Approximate values from a learned model for real and hypothetical materials (not first-principles results).

ML-r²SCAN+rVV10 run on tetragonal MgCd2Te3(100) slab [P42/mnm, #136] finished: ionisation energy = 5.9 eV
ML-r²SCAN+rVV10 run on tetragonal BiIn2Te4(110) slab [P4/nnc, #126] finished: ionisation energy = 5.1 eV
ML-r²SCAN+rVV10 run on tetragonal Li2Te(102) slab [P43212, #96] finished: ionisation energy = 5.1 eV
ML-r²SCAN+rVV10 run on orthorhombic Ba3TaP3O(001) slab [Pnma, #62] finished: ionisation energy = 3.3 eV